Learned estimates of DFT results

## Ge0.34375Si0.65625/Al0.5Ga0.5As0.4375P0.5625 heterojunction, pseudomorphic on Si0.3125Ge0.6875(001)
ML-HSE06 + SOC results
remark: this method failed a lab check
valence band lineup (Si0.65625Ge0.34375 measured from Al0.5Ga0.5As0.4375P0.5625): 0.54 eV

## CdTe0.25S0.75/In0.6875Al0.3125As0.625P0.375 heterojunction, pseudomorphic on AlAs0.375Sb0.625(001)
ML-HSE06 + SOC results
remark: this method failed a lab check
valence band lineup (CdS0.75Te0.25 measured from In0.6875Al0.3125As0.625P0.375): -0.44 eV